Machine-learning estimates, not calculations

We ran estimated r2SCAN+rVV10 on rhombohedral Bi3Se4(0001)/monoclinic MoO2(010) and found that its ideal work of separation is 0.32 J/m2.

When I41/amd YSi2(103) on I4/mmm NbGa3(101) is calculated with estimated r2SCAN+rVV10, the ideal work of separation is 2.39 J/m2.